Al6Fe2IrRu3Pt4Rh2 (Pm); ML-DFT-r2SCAN; interband part of Im ε(ω) at a photon energy of 0.75 eV 29.2
ZnH2P2O7 (C2/c); ML-r²SCAN shifted to the HSE06 gap; direct absorption coefficient at 589 nm 0.0 per μm
TaSb6MoPt15 (Fd-3m); ML-DFT-r2SCAN; mean vibrational frequency 114 1/cm
BaPdAuGa2 (P4/nmm); ML-DFT-r2SCAN; rms band velocity at the Fermi level 5.63 ×10⁵ m/s
GdSeF (P4/nmm); ML-DFT-r2SCAN; ∂E_g/∂p -26 meV/GPa
Na3ZnF6 (P21/c); ML-DFT-r2SCAN; stiffness coefficient c13 34 GPa
Sc(0001) deposited on 4H-type SiC(10−10); ML-r²SCAN+rVV10; interface spacing 1.61 Å
MnTi2O5 (C2/c); ML-DFT-HSE06; index of refraction 2.33
Sr4Pd3Sn (Pmm2); ML-DFT-r2SCAN; atomisation energy per atom including spin-orbit effects 3.42 eV atom⁻¹
SmTaS (I4/mmm); ML-DFT-r2SCAN; real part of the dielectric function at 633 nm 1.5
Ca4RhCu3 (Pmm2); ML-DFT-r2SCAN; interband part of Im ε(ω) at a photon energy of 1.5 eV 17.0
TlAsPO3 (P2_1); ML-r²SCAN+rVV10 shifted to the HSE06 gap; direct absorption coefficient at 589 nm 0.0 per μm
PtSiSeO2 (C2/m); ML-DFT-HSE06; predicted minimum direct band gap with spin-orbit coupling 2.34 eV
Zn2MnTe3 (P3m1); ML-r²SCAN+rVV10; in-plane (ab) electron effective mass 1.16 m0
SrCaY2F10 (Pbca); ML-r²SCAN+rVV10 shifted to the HSE06 gap; optical anisotropy Δn (589 nm) 0.0101
orthorhombic Sn2S3(001)/cubic BaSnO3(100) stack; ML-r²SCAN+rVV10 with HSE06 band edges; band offset CBM(film) − CBM(substrate) 0.68 eV